However they are worded, all statements below give machine-learned estimates of the named method's results, not calculations or measurements. Some random noise has been added.

At the surrogate r2SCAN level, the segregation energy (dopant energy at the best interface site minus that inside the semiconductor) for a single Zr interstitial at the junction of Ta3Sn and Si(111) (remark: an idealized interface) is about -2.7 eV.
Turning to the Li_i defect and an extra Pd atom between lattice sites on neighbouring sites in silicon, the surrogate HSE06 pair stabilization energy (energy saved by combining two neutral defects into a neutral complex) amounts to about 1.0 eV.
This section concerns one Cd atom in place of a host Si atom in the first coordination shell of In on a host lattice site in silicon, whose pairing energy (isolated neutral defects minus neutral pair, positive if bound) in surrogate HSE06 is about 0.7 eV.
We report the surrogate HSE06 attachment energy (one extra neutral interstitial joining a neutral cluster, positive if bound) for an interstitial Ta atom added to a vacant site bordered by two Bi in substitutional positions in Ge (Fd-3m) as 2.0 eV.
For the neutral-interstitial binding energy for an interstitial Pd atom attached to the Si4V cluster in germanium, the surrogate HSE06 value is about 4.5 eV.
Surrogate HSE06 puts the pair binding energy (energy of the isolated neutral defects minus that of the neutral pair) for P substituting for Ge with a single Sb atom replacing Ge as its nearest neighbour in SiGe at about 0.86 eV.
For reference, the surrogate r2SCAN relaxed separation work (lower of the values for leaving the impurity on the film or on the substrate) for the Al(001)/B-ended aluminium diboride-type AlB2(0001) stack with an amount of H equivalent to 0.45 ML between the layers (remark: not checked against measurements) is 1.46 J/m2.
For the binding energy (cost of moving the two defects far apart, all species neutral) for the nearest-neighbour configuration of the Na_In substitutional defect and interstitial Hf in InGaAs2 (P-4m2), the surrogate HSE06 value is 2.14 eV.
The interstitial detachment energy (cost of moving the added interstitial far from the cluster, all species neutral) for silicon containing one S atom in an interstitial position attached to the vacancy-dopant cluster Te2V, according to surrogate HSE06, is 3.4 eV.
Surrogate r2SCAN segregation energy (dopant energy at the best interface site minus that inside the semiconductor) for one C atom in place of a host Si atom in the interfacial region of Zr5Ge3/SiGe(110) (remark: an idealized interface): -1.9 eV.
Checked the surrogate HSE06 pair binding energy (energy of the isolated neutral defects minus that of the neutral pair) for Fe on the Hf sublattice with a vacancy on the O sublattice as its nearest neighbour in hafnon, HfSiO4 and got 4.64 eV.
At the surrogate HSE06 level, the trap binding energy (last interstitial only, all species neutral, positive if trapped) for interstitial Hf trapped by a monovacancy with one N substituted in its first shell in germanium is 4.85 eV.
The surrogate HSE06 data give the defect binding energy (pair and separate parts all uncharged, positive means bound) for a defect pair in zinc-blende GaSb with an extra Sc atom between lattice sites next to a single Si atom replacing Ga as 0.0 eV.
Based on surrogate r2SCAN, the minimum segregation energy (interface minus semiconductor interior, at the most favourable site) for a substitutional Ga atom at the junction of NiB and Ge(110) (remark: an idealized interface) is estimated at about -0.9 eV.
The entry for substitutional Se sitting between the Pt film and the Si(110) surface (remark: an idealized interface) records the surrogate r2SCAN dopant segregation energy as -2.02 eV.
Our surrogate r2SCAN estimate of the bulk-to-interface segregation energy for one Sc atom in an interstitial position at an interface site in the Ta3Sn/Si(110) stack (remark: an idealized interface) is about -2.4 eV.
The surrogate r2SCAN data give the energy of segregation (dopant at the optimal interface site minus dopant in the semiconductor) for amorphous Ta0.6Si0.4O2.3 on Si(001) with the C_i defect at the interface (remark: an idealized interface; a learned potential made the glass) as 0.2 eV.
